ML-r²SCAN predicts that Sc9Ti3Co4N4 (space group Ibam) has a reflectivity (650 nm) of 48.8 %.
ML-r²SCAN predicts that Ga3CrCe (space group P6_3/mmc) has a reflectivity (650 nm) of 54.2 %.
ML-r²SCAN predicts that W6PdFe6Ti2Ta (space group P4/mmm) has a reflectivity (650 nm) of 59.0 %.
ML-r²SCAN predicts that Pd2Mg3Y2 (space group C2/m) has a reflectivity (650 nm) of 66.7 %.